Learned estimates of DFT results (not simulated directly):

crystal  system  method  ΔE_f [eV]
perovskite yttrium scandate  neutral V_O, oxygen chemical potential at its upper limit  ML-HSE06  6.9